Neural-network predictions for known or invented materials

ML-r2SCAN with hybrid band edges run on Ge/a-Be0.6Sr0.4O interface (remark: a learned potential made the glass; this method failed a lab check) finished: conduction band discontinuity (Be0.6Sr0.4O1 relative to Ge) = 2.88 eV
ML-HSE06 on a learned potential's paths run on Be5Mn4O10 (C222), migration of the Be vacancy, ion charge: 2, path: the easiest finished: migration barrier = 1.25 eV
ML-r2SCAN+rVV10 with HSE06 band edges run on Fm-3m Au(110) on R-3m Sr3V2O8(01-12) (remark: this method failed a lab check) finished: electron injection barrier = 1.83 eV
ML-r2SCAN meta-GGA run on ZrTaN2 (R-3m), (10-11) surface finished: surface energy per unit area = 2.02 J m-2
ML-r2SCAN meta-GGA run on Hf7Zr7Ni7Pd2C15 (P-6) finished: E_f = -0.75 eV/atom
ML-r2SCAN meta-GGA run on Lu4O7Sr (Pmn21), neutral Lu vacancy (VLu), Lu-rich finished: E_form = 12.33 eV
ML-r2SCAN with HSE06's shift run on a-B0.42Ti0.32Si0.26O1.79 (remark: a learned potential made the glass; this method failed a lab check) finished: predicted band gap energy by the Tauc method = 4.64 eV
ML-r2SCAN+U+rVV10 run on MnYCl6 (C2) finished: m_e* = 3.3 mₑ
ML-DD-RSH-CAM run on N3Sr2V (C2/c) finished: predicted energy gap = 3.01 eV
ML-r2SCAN meta-GGA run on amorphous silicon magnesium tantalum oxynitride (Si0.5Mg0.27Ta0.23O1.021N0.55) (remark: a learned potential made the glass) finished: predicted band gap E_g including band-tail states = 2.75 eV
ML-r2SCAN meta-GGA run on stannite-type CoCu2S4Sn finished: direction-averaged coefficient of linear thermal expansion (CLTE) at 300 K = 8.8 ppm/K
ML-r2SCAN+rVV10 run on Si3C2SeO12 (C2221) finished: predicted energy gap = 4.48 eV
ML-r2SCAN+rVV10 run on film of orthorhombic Y4C5(010) on rhombohedral NaInSe2(01-12) (remark: this method failed a lab check) finished: work of separation per unit area = 1.77 J m-2
ML-r2SCAN meta-GGA run on ScCoIn (I4/mmm), (001) surface finished: surface energy per unit area = 0.78 J m-2
ML-r2SCAN meta-GGA run on Ni2(BO3)F (P3m1) finished: E_f = -1.92 eV/atom
ML-r2SCAN+rVV10 run on OGeSe (P213), (100) surface finished: IP = 6.18 eV